Machine-learning estimates, not calculations

Calculations on In on C's site next to P on C's site in C [Fd-3m] with estimated HSE06 yield a complex binding energy (E$_{F}$ at the VBM, > 0 is attractive) of -1.01 eV.

Calculations on Ag on Si's site next to Cl on Si's site in diamond cubic Si [Fd-3m] with ML-predicted HSE06 yield a complex binding energy ((Ag$_{Si}$-Cl$_{Si}$)$^{+2}$ formed from Ag$_{Si}^{0}$ + Cl$_{Si}^{+2}$, > 0 is attractive) of 2.3 eV.

Calculations on a boron-on-tin substitution complexed with a zinc-on-tin substitution (B$_{Sn}$–Zn$_{Sn}$) in romarchite (SnO) with estimated HSE06 yield a complex binding energy ((B$_{Sn}$-Zn$_{Sn}$)$^{0}$ formed from B$_{Sn}^{0}$ + Zn$_{Sn}^{0}$, > 0 is attractive) of 0.44 eV.

Calculations on a fluorine-on-oxygen substitution complexed with the oxygen self-interstitial (F$_{O}$–O$_{i}$) in α-quartz SiO$_{2}$ with surrogate HSE06 yield a complex binding energy ((F$_{O}$-O$_{i}$)$^{0}$ formed from F$_{O}^{+1}$ + O$_{i}^{-1}$, > 0 is attractive) of 3.35 eV.

Calculations on a sodium-on-silicon substitution complexed with a sodium-on-silicon substitution (Na$_{Si}$–Na$_{Si}$) in sinoite (Si$_{2}$N$_{2}$O) with ML-estimated HSE06 yield a complex binding energy ((Na$_{Si}$-Na$_{Si}$)$^{-4}$ formed from Na$_{Si}^{-2}$ + Na$_{Si}^{-2}$, > 0 is attractive) of -0.66 eV.

Calculations on a silicon vacancy defect complexed with sodium at an interstitial site (Vac$_{Si}$–Na$_{i}$) in 4H-SiC with ML-HSE06 yield a complex binding energy (E$_{F}$ at the VBM, > 0 is attractive) of 0.89 eV.

With ML-estimated HSE06, we obtain for a potassium-on-tin substitution complexed with a manganese-on-tin substitution (K$_{Sn}$–Mn$_{Sn}$) in rutile SnO$_{2}$ [P4$_{2}$/mnm] a complex binding energy ((K$_{Sn}$-Mn$_{Sn}$)$^{-3}$ formed from K$_{Sn}^{-3}$ + Mn$_{Sn}^{0}$, > 0 is attractive) of 0.43 eV.

With surrogate HSE06, we obtain for a molybdenum-on-gallium substitution complexed with a sulfur-on-oxygen substitution (Mo$_{Ga}$–S$_{O}$) in beta-Ga$_{2}$O$_{3}$ a complex binding energy (neutral pair from neutral constituents, > 0 is attractive) of 0.06 eV.

Calculations on a hafnium-on-indium substitution complexed with a tungsten-on-indium substitution (Hf$_{In}$–W$_{In}$) in cubic In$_{2}$O$_{3}$ with ML-estimated HSE06 yield a complex binding energy (E$_{F}$ at midgap, > 0 is attractive) of -0.91 eV.

With ML-estimated HSE06, we obtain for an arsenic-on-oxygen substitution complexed with hydrogen at an interstitial site (As$_{O}$–H$_{i}$) in cubic Sc$_{2}$O$_{3}$ [Ia-3] a complex binding energy (E$_{F}$ at the CBM, > 0 is attractive) of 0.02 eV.

With ML-estimated HSE06, we obtain for a tin-on-zinc substitution complexed with chlorine at an interstitial site (Sn$_{Zn}$–Cl$_{i}$) in wurtzite ZnO [P6$_{3}$mc] a complex binding energy ((Sn$_{Zn}$-Cl$_{i}$)$^{+1}$ formed from Sn$_{Zn}^{+1}$ + Cl$_{i}^{+1}$ + e⁻, > 0 is attractive) of 0.06 eV.

Calculations on Ba on Si's site next to Hf on Si's site in β-Si3N4 [P63/m] with estimated HSE06 yield a complex binding energy ((Ba$_{Si}$-Hf$_{Si}$)$^{-1}$ formed from Ba$_{Si}^{-1}$ + Hf$_{Si}^{0}$, > 0 is attractive) of 0.57 eV.